Machine-learning estimates, not calculations

| compound | symmetry | system | theory | remark | result |
|---|---|---|---|---|---|
| beta-Ga2O3 | C2/m | Cd on Ga's site next to interstitial Fe | estimated HSE06 | shallow levels aren't counted | donor level (0/+1) above E$_{v}$ 2.56 eV |
| HfZrO4 | Pc | Na on Zr's site next to interstitial H, an ordered alloy | ML-estimated HSE06 | - | binding energy E$_{b}$ for neutral pair from neutral constituents (positive means attraction) 5.07 eV |